Estimated by a model fitted to DFT

A chlorine–iron defect pair (Cl$_{\mathrm{O}}$–Fe$_{\mathrm{Zr}}$) in monoclinic ZrO$_{2}$ was studied in ML-HSE06 (remark: shallow levels aren't counted), where its (+1/0) thermodynamic transition level above the valence band edge equals 1.11 eV.
A strontium–manganese defect pair (Sr$_{\mathrm{Ga}}$–Mn$_{\mathrm{i}}$) in zinc blende GaSb [F$\bar{4}$3m, cubic] was studied in ML-estimated HSE06 (remark: shallow levels aren't counted), where its (+1/0) thermodynamic transition level above the valence band edge equals 0.32 eV.
Within estimated HSE06, an iron–chromium defect pair (Fe$_{\mathrm{Ga}}$–Cr$_{\mathrm{i}}$) in β-Ga$_{2}$O$_{3}$ [C2/m, monoclinic] (remark: shallow levels aren't counted) is found to have a (+1/0) thermodynamic transition level above the valence band edge of 3.42 eV.
A copper–oxygen defect pair (Cu$_{\mathrm{i}}$–O$_{\mathrm{i}}$) in bixbyite In$_{2}$O$_{3}$ was studied in ML-HSE06, where its association energy for (Cu$_{\mathrm{i}}$-O$_{\mathrm{i}}$) (q = +1) from Cu$_{\mathrm{i}}$ (q = +1) + O$_{\mathrm{i}}$ (q = 0) (positive if bound) equals 0.62 eV.